Surrogate-model predictions

estimated r2SCAN+rVV10 gives I4/mcm Hf₂Ge(101) grown on I-42d ZnGeP₂(100) (remark: this method failed a lab check: work of separation) an ideal work of separation of 2.28 J m-2. estimated r2SCAN+rVV10 gives Fm-3m InTe(111) grown on P-3m1 SrZn₂As₂(0001) (remark: this method failed a lab check: work of separation) an ideal work of separation of 0.79 J m-2. estimated r2SCAN+rVV10 predicts that Pd(111) on a PbF₂(111) substrate (remark: this method failed a lab check: a work of adhesion's change between two substrates) has an ideal work of separation of 0.9 J m-2. estimated r2SCAN+rVV10 predicts that K(110) on a VB(111) substrate (remark: this method has passed no lab check, and failed one on pairs that react) has an ideal work of separation of 1.09 J m-2. estimated r2SCAN+rVV10 gives Tl(0001) on a Hf-terminated HfB₂(0001) substrate (remark: this method has passed no lab check, and failed one on pairs that react) an ideal work of separation of 2.36 J m-2. estimated r2SCAN+rVV10 predicts that Pnma NaMgF₃(001) grown on P4₂/mnm MgH₂(100) has an ideal work of separation of 1.26 J m-2. estimated r2SCAN+rVV10 gives P-62m Pd₂Ge(10-10) grown on Pm-3m SrTl(110) an ideal work of separation of 2.26 J m-2. estimated r2SCAN+rVV10 gives Pm-3m FeCo(110) grown on Pnma Sr₃GeO(100) (remark: this method failed a lab check: work of separation) an ideal work of separation of 1.29 J m-2. estimated r2SCAN+rVV10 gives P4/nmm CaHBr(001) grown on P31c Si₃N₄(10-10) an ideal work of separation of 0.41 J m-2. estimated r2SCAN+rVV10 gives Fm-3m Xe(100) grown on R-3m B(10-11) an ideal work of separation of 0.27 J m-2. estimated r2SCAN+rVV10 predicts that P-3m1 AgScSe₂(10-14) grown on Fm-3m MgSe(100) has an ideal work of separation of 0.67 J m-2. estimated r2SCAN+rVV10 gives I4/m Ti4O5(100) on P63/mcm Y5Ge3(10-10) an ideal work of separation of 2.46 J m-2.